Values estimated by a neural network for possibly hypothetical materials

ErPdSn in Pc, no. 7 was studied in ML-r2SCAN, where its ω<sub>p</sub> equals 2.3 eV.
Within ML-r2SCAN, PdPt2Ga2 in R-3m is found to have an ω<sub>p</sub> of 6.2 eV.